Surrogate-model predictions for real and hypothetical materials (not first-principles results):

Calculations on cobalt pyroarsenate (Co₂As₂O₇) [C2/c, monoclinic] with ML-r²SCAN yield an electron effective mass including polaronic renormalisation of 0.6 m_e.

Calculations on AuBaSeF [Cmme, orthorhombic] with ML-r²SCAN yield an electron effective mass including polaronic renormalisation of 0.8 m_e.

With ML-r²SCAN, we obtain for RaSr2(PO4)2 [R-3m] an electron effective mass including polaronic renormalisation of 1.1 m_e.

Calculations on Zn₂SrTe₂O₇ [C2, monoclinic] with ML-r²SCAN yield an electron effective mass including polaronic renormalisation of 6 m_e.

With ML-r2SCAN+rVV10 and r2SCAN, we obtain for BaNdAgTe3 [P21/m] an electron effective mass including polaronic renormalisation of 0.6 m_e.

Calculations on Rb₂SnI₆O₁₈ [R3̄, rhombohedral] with ML-r²SCAN yield an electron effective mass including polaronic renormalisation of 2.4 m_e.

Calculations on As₂P [Cm, monoclinic] with ML-r²SCAN yield an electron effective mass including polaronic renormalisation of 0.29 m_e.

With ML-r²SCAN, we obtain for TaTeO₅ [P1, triclinic] an electron effective mass including polaronic renormalisation of 2.3 m_e.

With ML-r²SCAN, we obtain for Ca₄As₆O₁₉ [P1̄, triclinic] an electron effective mass including polaronic renormalisation of 0.8 m_e.

Calculations on Sc₂Gd₄O₉ [Pccn, orthorhombic] with ML-r²SCAN yield an electron effective mass including polaronic renormalisation of 1.6 m_e.

With ML-r²SCAN, we obtain for Zn₆Si₂GeO₁₂ [P2₁, monoclinic] an electron effective mass including polaronic renormalisation of 0.5 m_e.

With ML-r²SCAN, we obtain for Th5Pd4Se5O24 [P63/mmc] an electron effective mass including polaronic renormalisation of 7 m_e.

With ML-r²SCAN, we obtain for MgZnP₃O₂N₅ [P2₁/c, monoclinic] an electron effective mass including polaronic renormalisation of 0.7 m_e.

Calculations on CsZn21Sn14Te7P29 [Cm] with ML-r2SCAN+rVV10 and r2SCAN yield an electron effective mass including polaronic renormalisation of 0.16 m_e.

With ML-r²SCAN, we obtain for Si₃P₄ [P4̄3m, cubic] an electron effective mass including polaronic renormalisation of 0.31 m_e.

With ML-r²SCAN, we obtain for BaZnW₂O₈ [P3̄, trigonal] an electron effective mass including polaronic renormalisation of 11 m_e.

Calculations on yttrium oxide sulfide (Y₂O₂S) [R3̄m, rhombohedral] with ML-r²SCAN yield an electron effective mass including polaronic renormalisation of 1.0 m_e.

Calculations on Y2GaSbO7 [Imma] with ML-r²SCAN yield an electron effective mass including polaronic renormalisation of 0.6 m_e.

With ML-r2SCAN+rVV10 and r2SCAN, we obtain for Sc₂PoSe₄ [C2, monoclinic] an electron effective mass including polaronic renormalisation of 0.8 m_e.

Calculations on TiMg₂Se₄ [Fd3̄m, cubic] with ML-r2SCAN+rVV10 and r2SCAN yield an electron effective mass including polaronic renormalisation of 1.5 m_e.

With ML-r2SCAN+rVV10 and r2SCAN, we obtain for caesium antimonide (Cs₃Sb) [P6₃/mmc, hexagonal] an electron effective mass including polaronic renormalisation of 0.25 m_e.

With ML-r2SCAN+rVV10 and r2SCAN, we obtain for palladium disulfide (PdS₂) [R3̄m, rhombohedral] an electron effective mass including polaronic renormalisation of 0.34 m_e.

With ML-r²SCAN, we obtain for Ag₃SbS₄ [I4̄2m, tetragonal] an electron effective mass including polaronic renormalisation of 0.11 m_e.

With ML-r2SCAN+rVV10 and r2SCAN, we obtain for LiTl2TaS4 [C2] an electron effective mass including polaronic renormalisation of 1.7 m_e.